# Learned estimates of DFT results for possibly hypothetical materials

Calculations on Ni on Mg's site in Mg2NF (I41/amd) with ML-HSE06 hybrid DFT (remark: further charges may be stable) yield a (0/−) defect level above the top of the valence band of 2.81 eV.
With ML-DD-RSH-CAM, we obtain for Cu_{Be} in As3 Be2 Ge2 P1 (C2) (remark: further charges may be stable) a (0/−) defect level above the top of the valence band of 0.21 eV.
Calculations on Mg_{Ga} in As3 Ga5 S3 (Pmm2) with ML-r2SCAN with HSE06 band edges (remark: further charges may be stable) yield a (0/−) defect level above the top of the valence band of 0.43 eV.
With ML-r2SCAN with HSE06 band edges, we obtain for Mg on Y's site in YSc3O6 (P21/m) (remark: further charges may be stable) a (0/−) defect level above the top of the valence band of 0.71 eV.
With ML-DD-RSH-CAM, we obtain for V_{F} in Cs1 Eu2 F7 (Cmmm) (remark: further charges may be stable) a (0/−) defect level above the top of the valence band of 7.72 eV.
Calculations on N on Se's site in Th2Se5 (Pbcn) with ML-r2SCAN with HSE06 band edges (remark: further charges may be stable) yield a (0/−) defect level above the top of the valence band of 0.00 eV.
Calculations on F_{C} in Al4 C1 O7 (C222) with ML-r2SCAN with HSE06 band edges (remark: further charges may be stable) yield a (0/−) defect level above the top of the valence band of 2.73 eV.
With ML-HSE06 hybrid DFT, we obtain for Zr_{La} in Cu1 Ge1 La3 S7 (P63) (remark: further charges may be stable) a (0/−) defect level above the top of the valence band of 2.34 eV.
Calculations on Zr_{Y} in O4 V1 Y1 (I41/a) with ML-r2SCAN with HSE06 band edges (remark: further charges may be stable) yield a (0/−) defect level above the top of the valence band of 4.57 eV.
Calculations on Li_{Ca} in Ca1 S1 (Fm-3m) with ML-r2SCAN with HSE06 band edges (remark: further charges may be stable) yield a (0/−) defect level above the top of the valence band of 0.46 eV.
Calculations on O_{Te} in Au1 Ba1 La1 Se2 Te1 (Cmcm) with ML-DD-RSH-CAM (remark: further charges may be stable) yield a (0/−) defect level above the top of the valence band of 1.64 eV.
With ML-r2SCAN with HSE06 band edges, we obtain for Eu on Sb's site in Pa3Rh3Sb4 (I-43d) (remark: further charges may be stable) a (0/−) defect level above the top of the valence band of 0.23 eV.
With ML-r2SCAN with HSE06 band edges, we obtain for Si_{Al} in Al1 N1 (P63mc) (remark: further charges may be stable) a (0/−) defect level above the top of the valence band of 5.35 eV.
With ML-r2SCAN with HSE06 band edges, we obtain for N_{Se} in Rb3 Se4 V1 (I-43m) (remark: further charges may be stable) a (0/−) defect level above the top of the valence band of 0.98 eV.
With ML-r2SCAN+rVV10 with HSE06 band edges, we obtain for Se vacancy in SnNSe (P21/c) (remark: further charges may be stable) a (0/−) defect level above the top of the valence band of 0.93 eV.
With ML-DD-RSH-CAM, we obtain for interstitial Ta in LaTaO4 (I41/amd) (remark: further charges may be stable) a (0/−) defect level above the top of the valence band of 6.59 eV.
Calculations on Sb_{Se} in Ba1 Se2 (C2/c) with ML-r2SCAN+rVV10 with HSE06 band edges (remark: further charges may be stable) yield a (0/−) defect level above the top of the valence band of 1.17 eV.
Calculations on Zn_{Sc} in Sc2 Se3 (Fddd) with ML-HSE06 hybrid DFT (remark: further charges may be stable) yield a (0/−) defect level above the top of the valence band of 0.02 eV.
Calculations on C_{N} in Hf1 Mg4 N4 (Pbam) with ML-r2SCAN with HSE06 band edges (remark: further charges may be stable) yield a (0/−) defect level above the top of the valence band of 1.31 eV.
With ML-HSE06 hybrid DFT, we obtain for Rh_{Sr} in O6 Rh1 Sr2 Ta1 (I4/m) (remark: further charges may be stable) a (0/−) defect level above the top of the valence band of 2.28 eV.
Calculations on H_{i} in Mg1 Mo1 O4 (C2/m) with ML-HSE06 hybrid DFT (remark: further charges may be stable) yield a (0/−) defect level above the top of the valence band of 4.85 eV.
With ML-r2SCAN+rVV10 with HSE06 band edges, we obtain for In_{Sn} in rhombohedral SnTe (remark: further charges may be stable) a (0/−) defect level above the top of the valence band of 0.00 eV.
Calculations on Zr-site vanadium in O2 Zr1 (Pbca) with ML-HSE06 hybrid DFT (remark: further charges may be stable) yield a (0/−) defect level above the top of the valence band of 2.58 eV.
With ML-HSE06 hybrid DFT, we obtain for N_{O} in Nb2 O6 Sr1 (P-31m) (remark: further charges may be stable) a (0/−) defect level above the top of the valence band of 2.04 eV.
With ML-DD-RSH-CAM, we obtain for W_{Ta} in In1 O4 Ta1 (P2/c) (remark: further charges may be stable) a (0/−) defect level above the top of the valence band of 5.22 eV.
With ML-HSE06 hybrid DFT, we obtain for N_{S} in O2 S1 Sc2 (P63/mmc) (remark: further charges may be stable) a (0/−) defect level above the top of the valence band of 1.05 eV.
Calculations on Ti on Nb's site in ScNbO4 (Pnc2) with ML-HSE06 hybrid DFT (remark: further charges may be stable) yield a (0/−) defect level above the top of the valence band of 1.04 eV.
Calculations on Li_{Ca} in As1 Ca3 Cl3 (Pm-3m) with ML-r2SCAN+rVV10 with HSE06 band edges (remark: further charges may be stable) yield a (0/−) defect level above the top of the valence band of 0.54 eV.
Calculations on Cd_{Te} in Cd1 Fe2 Te4 (P21) with ML-HSE06 hybrid DFT (remark: further charges may be stable) yield a (0/−) defect level above the top of the valence band of 1.13 eV.
With ML-r2SCAN+rVV10 with HSE06 band edges, we obtain for In_{Ge} in Ge7 P12 Sr1 (R-3) (remark: further charges may be stable) a (0/−) defect level above the top of the valence band of 0.12 eV.
With ML-HSE06 hybrid DFT, we obtain for As_{i} in As4 Cs1 Sr4 Y1 (P2/m) (remark: further charges may be stable) a (0/−) defect level above the top of the valence band of 0.77 eV.
Calculations on F vacancy in Sr5Ag2F12 (C2/m) with ML-HSE06 hybrid DFT (remark: further charges may be stable) yield a (0/−) defect level above the top of the valence band of 4.01 eV.